* β-Ga1.25Al0.75O3/β-AlGaO3 heterojunction on a (−201) β-In0.5Ga1.5O3 substrate: an ML model of a dielectric-dependent hybrid + spin-orbit coupling (remark: this method failed a lab check) CBO (second layer − the first layer) 0.24 eV
* Sr4TcO6 [R-3c], (10-10) surface: ML-r2SCAN+rVV10 ionization energy 2.20 eV
* PdCu4Mg [P4/mmm], (102)-oriented surface: ML-r2SCAN meta-GGA work function 4.36 eV
* MgAlGeN3 [P-421m]: ML-HSEsol estimated bandgap 3.94 eV
* non-crystalline 88.2HfO2·9.2ZrO2·2.6B2O3: ML-r2SCAN+rVV10 (remark: a learned potential made the glass) ΔE_f -3.68 eV per atom
* Ce2O2BrCl [Pnn2]: ML-r2SCAN+U formation enthalpy -3.32 eV per atom
* non-crystalline Si0.95Zr0.05O0.781N0.813: ML-r2SCAN+rVV10 (remark: a learned potential made the glass) E-modulus 163 GPa
* CsBa2Co2F11 [I-4m2], (100)-oriented surface, from the bulk band edges: ML-r2SCAN+U ionization energy 8.01 eV
* TeS2O8 [R3]: ML-G0W0 with spin-orbit coupling estimated bandgap 5.24 eV
* a-Si0.7Al0.3O1.13N0.48/Ge7Sn interface: ML-r2SCAN with hybrid band edges (remark: a learned potential made the glass; this method failed a lab check) CBO (insulator − the semiconductor) 3.86 eV
* non-crystalline 44.8Y2O3-15.2La2O3-25.6HfO2-14.4SiO2 (mol%): ML-r2SCAN+rVV10 (remark: a learned potential made the glass) density ρ 5.89 g cm⁻³
* MgGeBiAsS5 [Pnma]: ML-HSE06 hybrid DFT estimated bandgap 1.61 eV
* CaBiO2I [I4mm]: ML-r2SCAN meta-GGA (remark: without LO-TO splitting) top zone-centre optical mode 481 cm^-1
* Os10H10Br6CuBi2 [P-1]: ML-r2SCAN+rVV10 m_h* 4.0 mₑ
* Ca2IrCu [Amm2], (102)-oriented surface: ML-r2SCAN meta-GGA work function 3.07 eV
* Na8Li7Pu7MnBr45 [C2/c]: ML-HSE06 hybrid DFT estimated bandgap 1.58 eV
* SrAu2O4 [I41/a], Sr_Au defect: ML-HSE06 hybrid DFT (remark: further charges may be stable) (0/-) CTL above the VBM 0.96 eV
* BaPd2S4 [P21/m], In_S defect: ML-r2SCAN with HSE06 band edges (remark: further charges may be stable) (0/-) CTL above the VBM 1.20 eV
* KNa2FeCl6 [P1]: ML-r2SCAN+U+rVV10 m_e* 48 mₑ
* W7C3 [P63mc], neutral C vacancy, C-rich: ML-r2SCAN meta-GGA E_form 0.48 eV
* C2/m NbAs2(001)/P21/m HfS3(001) stack: ML-r2SCAN+rVV10 (remark: this method failed a lab check) work of separation 1.63 J/m2
* Li3Ni2F7 [Cmc21], (100) surface: ML-r2SCAN meta-GGA ionization energy 6.47 eV
* C13Fr7F4Sb [P21]: ML-r2SCAN+rVV10 estimated bandgap 1.97 eV
* GaGe2As [R3m], (01-18) surface: ML-r2SCAN meta-GGA ionization energy 4.91 eV